Rough figures, taken from calculations and perturbed at random

approximate HSE06 gives the 1NN complex of the Mg_Al substitutional defect with the O-on-N substitution in w-AlN a ε(+1/0) referenced to the valence band edge of 0.37 eV.
approximate HSE06 predicts that the La_Hf-N_O complex in monoclinic HfO2 (remark: La_Hf–N_O(+4) may not be converged; the host may rearrange around La_Hf–N_O(+3); the host may rearrange around La_Hf–N_O(+4)) has a ε(+4/+3) above the valence band maximum of 0.95 eV.
approximate HSE06 predicts that C on P's site next to C on P's site in cubic InP [F-43m] (remark: at or just beyond a band edge in HSE06) has a thermodynamic +4/+2 level above the valence band of -0.25 eV.
approximate HSE06 gives a vacant Si site with Ti occupying one Si site as its nearest neighbour in 4H-SiC [P63mc] (remark: Ti_Si–v_Si(-4) may not be converged; Ti_Si–v_Si can rearrange into a lower defect) a transition level above valence band (-3/-4) of 2.7 eV.
approximate HSE06 gives C on S's site next to Re on Mo's site in 2H-MoS2 [P63/mmc] a +1/0 level, VBM-referenced of 0.06 eV.
approximate HSE06 gives zinc substituting for silicon in diamond cubic Si [Fd-3m] (remark: at or just beyond a band edge in HSE06) a +1/0 ionization level above the VBM of -0.51 eV.
approximate HSE06 gives La on Zr's site next to Sr on Zr's site in monoclinic ZrO2 [P21/c] (remark: the host may rearrange around La_Zr–Sr_Zr(0); the host may rearrange around La_Zr–Sr_Zr(-1)) a position of the 0/-1 level above the VBM of 0.25 eV.
approximate HSE06 gives Ga on the As site in zinc-blende GaAs a transition level above valence band (+1/0) of 0.02 eV.
approximate HSE06 gives the Be_B-Be_B complex in bulk hexagonal BN a transition level above valence band (-1/-2) of 2.26 eV.
approximate HSE06 gives the 1NN complex of substitutional Sc on the Hf site with the Y-on-Zr substitution in HfZrO4 [Pc] (an ordered alloy) (remark: the host may rearrange around Sc_Hf–Y_Zr(+2); the host may rearrange around Sc_Hf–Y_Zr(+1)) a thermodynamic +2/+1 level above the valence band of 0.05 eV.
approximate HSE06 predicts that a single N interstitial and the Mn-on-Ga substitution on neighbouring sites in wurtzite GaN has a ε(0/-1) referenced to the valence band edge of 2.34 eV.
approximate HSE06 predicts that the 1NN complex of a vacancy on the F sublattice with substitutional La on the Ca site in CaF2 [Fm-3m] has a E(+1/0) − E_VBM of 8.23 eV.
approximate HSE06 gives Ge on Y's site next to a vacancy of O in C-type Y2O3 a +3/+1 ionization level above the VBM of 2.62 eV.
approximate HSE06 gives C substituting for O directly beside one Mg atom in place of a host Ga atom in β-Ga2O3 (remark: C_O–Mg_Ga(+5) has rearranged away from the named sites; C_O–Mg_Ga(+5) may not be converged; the host may rearrange around C_O–Mg_Ga(+3); the host may rearrange around C_O–Mg_Ga(+5)) a (+5/+3) level measured from the valence band maximum of 1.87 eV.
approximate HSE06 gives a complex of N at a site normally held by C and the Ge_C substitutional defect at nearest-neighbour separation in diamond a transition level for 0/-1 relative to the VBM of 4.6 eV.
approximate HSE06 gives a complex of Hf at a site normally held by Ge and Si at a site normally held by Ge at nearest-neighbour separation in α-quartz GeO2 a ε(+1/0) − E_V of 0.14 eV.
approximate HSE06 gives a nearest-neighbor pair of a vacancy on the magnesium site and a Ti_Mg substitution in periclase (MgO) a -1/-2 ionization level above the VBM of 6.02 eV.
approximate HSE06 predicts that a complex of a Hf atom occupying a Si site and Zr substituting for Si in α-quartz SiO2 [P3221] has an energy of the 0/-1 transition above the valence band top of 6.83 eV.
approximate HSE06 predicts that substitutional Al on the Zn sublattice paired with substitutional Cl on the Se sublattice in zinc-blende ZnSe (remark: the host may rearrange around Al_Zn–Cl_Se(0)) has a transition level above valence band (+2/0) of 2.33 eV.